A fitted model's guesses for materials that may not exist.

Calculations on monoclinic LaTaO4 (C2/c, #15) (T = 300 K) with ML-DFT-r2SCAN yield a lattice thermal conductivity κ_pure of isotopically pure material of 3.5 W/(m·K).
With ML-DFT-r2SCAN, we obtain for the (0001) surface of Zr2TaC2Ge2 (R-3m) a work function Φ of 5.40 eV.
Calculations on the (001) monoclinic La8GaSn2 surface (C2/m, #12) with ML-DFT-r2SCAN yield a surface energy per unit area of 0.77 J m⁻².
With ML-DFT-r2SCAN, we obtain for the (111) cubic AcSb surface (Fm-3m, #225) a surface energy per unit area of 1.21 J m⁻².
Calculations on BaSe(100)/NdSF(001) with ML-r²SCAN+rVV10 (remark: this method failed a lab check) yield a W_sep of 0.57 J m⁻².
With ML-r²SCAN+rVV10, we obtain for Ti3Se4(10-10)/tetragonal GeO2(100) (remark: this method failed a lab check) a W_sep of 1.74 J m⁻².
With ML-DFT-r2SCAN, we obtain for NZP-type CaZr4(PO4)6 an effective hole mass of 13.9 m_e.
Calculations on 1L GaTe on a Ru(10-11) electrode with ML-r²SCAN+rVV10 with HSE06 band edges (remark: this method failed a lab check) yield an n-type SBH of 0.79 eV.